Machine-learning estimates, not calculations

At the estimated r²SCAN+rVV10 level, cubic YPt3(111) on cubic ZrB12(111) shows an interfacial work of separation of 4 J m-2.
At the estimated r²SCAN+rVV10 level, β-Li3Sb(111) on tetragonal BiOI(001) shows an interfacial work of separation of 0.5 J m-2.
At the estimated r²SCAN+rVV10 level, rhombohedral Sb2Te3(0001) on cubic ZnS(110) shows an interfacial work of separation of 0.3 J m-2.
At the estimated r²SCAN+rVV10 level, P-3m1 CaMg2Bi2(0001) on Fm-3m Na2Se(111) shows an interfacial work of separation of 0.9 J m-2.
According to estimated r²SCAN+rVV10, NaCl-type TbTe(100) on orthorhombic TcP3(100) (remark: this method failed a lab check: work of separation) has an interfacial work of separation of 1.4 J m-2.
According to estimated r²SCAN+rVV10, R-3m Y2C(0001) on P63/mmc CuS(0001) has an interfacial work of separation of 5.2 J m-2.
At the estimated r²SCAN+rVV10 level, hexagonal Sm(0001) on H-phase Ti2AlN(0001) shows an interfacial work of separation of 3.2 J m-2.
According to estimated r²SCAN+rVV10, cubic FeNi3(110) on monoclinic TaSe3(10-2) has an interfacial work of separation of 2.4 J m-2.
According to estimated r²SCAN+rVV10, cubic Sr3SnO(110) on t-ZrO2(100) (remark: this method failed a lab check: work of separation) has an interfacial work of separation of 1.3 J m-2.
According to estimated r²SCAN+rVV10, hexagonal Hf(0001) on trigonal Ag2F(10-10) has an interfacial work of separation of 4.2 J m-2.
According to estimated r²SCAN+rVV10, tetragonal Pd4S(001) on cubic BaF2(111) (remark: this method failed a lab check: work of separation) has an interfacial work of separation of 0.7 J m-2.
According to estimated r²SCAN+rVV10, tetragonal PbTiO3(100) on monoclinic BiO2(11-1) has an interfacial work of separation of 0.8 J m-2.